A fitted model's guesses (not simulated directly):

Task: estimate the ML-DFT-r2SCAN result for amorphous Ni55Si45 (remark: a learned potential made the glass).
Answer: density 6.35 g/cm³

Q: What does ML-r²SCAN+rVV10 give for amorphous Nb28Sb5Se67 (remark: a learned potential made the glass)?
A: The density is 4.94 g/cm³.

Task: estimate the ML-DFT-r2SCAN result for amorphous Fe34B53W13 (remark: a learned potential made the glass).
Answer: density 8.92 g/cm³

Q: What does ML-r²SCAN+rVV10 give for amorphous Lu0.94B0.06OxNy (N/(N+O) = 0.42) (remark: a learned potential made the glass)?
A: The density is 9.35 g/cm³.

Task: estimate the ML-r²SCAN+rVV10 result for amorphous B2O3-Al2O3-MgO (31.8 mol% Al2O3 and 18.2 mol% MgO, balance B2O3) (remark: a learned potential made the glass).
Answer: density 2.41 g/cm³

Task: estimate the ML-r²SCAN+rVV10 result for amorphous Sb43As19Te38 (remark: a learned potential made the glass).
Answer: density 5.85 g/cm³

Q: What does ML-r²SCAN+rVV10 give for amorphous Ti0.58Si0.42O2 (remark: a learned potential made the glass)?
A: The density is 3.03 g/cm³.

Task: estimate the ML-r²SCAN+rVV10 result for amorphous GeO2/Al2O3-doped SiO2 (12.9 mol% GeO2 and 7.5 mol% Al2O3) (remark: a learned potential made the glass).
Answer: density 2.45 g/cm³

Q: What does ML-r²SCAN+rVV10 give for amorphous Si0.85Ba0.15O1.85 (remark: a learned potential made the glass)?
A: The density is 2.84 g/cm³.

Task: estimate the ML-r²SCAN+rVV10 result for amorphous La0.49Y0.4Sr0.11OxNy (N/(N+O) = 0.2) (remark: a learned potential made the glass).
Answer: density 5.53 g/cm³

Q: What does ML-r²SCAN+rVV10 give for amorphous Nb2O5-TiO2-Ta2O5 (31.9 mol% TiO2 and 10.9 mol% Ta2O5, balance Nb2O5) (remark: a learned potential made the glass)?
A: The density is 4.61 g/cm³.

Task: estimate the ML-r²SCAN+rVV10 result for amorphous La2O3-Bi2O3-TeO2 (32 mol% La2O3 and 28 mol% Bi2O3, balance TeO2) (remark: a learned potential made the glass).
Answer: density 6.61 g/cm³

Task: estimate the ML-r²SCAN+rVV10 result for amorphous SiO2-Ta2O5-HfO2 (31.3 mol% HfO2 and 20.5 mol% Ta2O5, balance SiO2) (remark: a learned potential made the glass).
Answer: density 5.71 g/cm³

Q: What does ML-r²SCAN+rVV10 give for amorphous La0.86Ti0.14O1.57 (remark: a learned potential made the glass)?
A: The density is 6.00 g/cm³.

Task: estimate the ML-r²SCAN+rVV10 result for amorphous La50Y50 oxynitride with 26% N (remark: a learned potential made the glass).
Answer: density 5.60 g/cm³

Q: What does ML-r²SCAN+rVV10 give for amorphous In67Sr33 oxide (remark: a learned potential made the glass)?
A: The density is 5.99 g/cm³.

Task: estimate the ML-r²SCAN+rVV10 result for amorphous Ti0.79La0.21O1.895 (remark: a learned potential made the glass).
Answer: density 4.57 g/cm³

Task: estimate the ML-r²SCAN+rVV10 result for amorphous Ga2O3-GeO2 (43.8 mol% GeO2, balance Ga2O3) (remark: a learned potential made the glass).
Answer: density 4.95 g/cm³

Task: estimate the ML-r²SCAN+rVV10 result for amorphous SiO2-In2O3-SnO2 (22.9 mol% SnO2 and 20.5 mol% In2O3, balance SiO2) (remark: a learned potential made the glass).
Answer: density 4.60 g/cm³

Task: estimate the ML-r²SCAN+rVV10 result for amorphous Ge4Sb49Se47 (remark: a learned potential made the glass).
Answer: density 5.41 g/cm³

Task: estimate the ML-DFT-r2SCAN result for amorphous Co75Fe19Ga6 (remark: a learned potential made the glass).
Answer: density 8.58 g/cm³

Task: estimate the ML-r²SCAN+rVV10 result for amorphous Al87Ni13 oxynitride with 18% N (remark: a learned potential made the glass).
Answer: density 3.36 g/cm³

Task: estimate the ML-r²SCAN+rVV10 result for amorphous La0.47Zr0.32Mg0.21OxNy (N/(N+O) = 0.74) (remark: a learned potential made the glass).
Answer: density 5.55 g/cm³

Task: estimate the ML-r²SCAN+rVV10 result for amorphous Ge38Si17Te45 (remark: a learned potential made the glass).
Answer: density 4.97 g/cm³